Neither calculated nor measured, every value below is a machine-learned model's estimate of what the named method would find. Some random noise has been added.

We report the ML-predicted HSE06 binding energy (energy released when two neutral defects form a neutral pair) for 3C-SiC with the Pd interstitial sitting right next to one Sr atom in place of a host Si atom as 2.47 eV.
In this work, the binding energy (neutral pair relative to its separate neutral parts, positive if bound) for Ta at an interstitial site in the first coordination shell of an interstitial Hf atom in BAs (F-43m) at the ML-predicted HSE06 level is 1.8 eV.
ML-predicted HSE06 predicts the pair binding energy for the O monovacancy immediately neighbouring one Ru atom in place of a host Ce atom in fluorite CeO2 (remark: all defects neutral) to be 0.96 eV.
In ML-predicted HSE06, the neutral binding energy (referenced to the two isolated neutral defects, positive if pairing is favoured) associated with Pd on the La sublattice immediately neighbouring a single O interstitial in La2O3 is -0.1 eV.
ML-predicted HSE06 binding energy (cost of moving the two defects far apart, all species neutral) for Ta at an interstitial site immediately neighbouring Ru at an interstitial site in rutile SnO2: 0.6 eV.
